Estimates, from a fitted model

Columns: ML-estimated average atomic volume [Å³ per atom]; ML-estimated melting point [kelvins]; ML-estimated thermal conductivity κ [W/(m K)]
CuGe2N4H3S, 12.15, 838, 3.84
Rb₂S₉Si₃Sn, 25.4, 1017, 0.89
Cu₂Ge₂O₂₆Pb₇S₄, 13.91, 1101, 1.56
K3CrO2F5, 15.82, 679, 1.12
F₄K₂O₂W, 15.75, 800, 1.13
HK₂O₂₄P₇Ta₂, 14.31, 1113, 2.39
H2C3ON3F3, 10.88, 304, 1.92
La₂Li₂Ni₂O₁₂Si₃, 11.07, 1826, 3.26
Cl₃SeTa (P2/c, No. 13), 25.6, 681, 1.17
B₂Cu₅HfO₁₀, 10.79, 1589, 2.93
K2P2Ir, 25.7, 1176, 2.59
NSbSm₂, 23.5, 2119, 2.67
O₈W₂YbZn, 11.82, 1763, 3.07
Os₀.₀₅Fe₀.₉₅As, 13.90, 1275, 3.58
B₂LaN₂, 11.60, 2230, 25.3
B₀.₀₆Si₀.₉₄FeCl₆, 24.9, 508, 1.17
AgNa₅O₇Si₂, 13.27, 1196, 1.64
Co₂₁In₆Sb₂, 13.36, 1293, 12.2
Gd₃AlS₀.₂₂₆₃N₀.₆₇₈₇O₀.₁, 23.1, 1720, 5.00
AsBi₃Te₃, 31.8, 781, 0.57
InMo₂O₈Tl, 17.38, 1194, 2.02
BSe6, 25.5, 526, 1.46
AsH₁₀C₄O₂I₃, 15.21, 447, 1.30
GdGeSe₃, 25.3, 1335, 1.18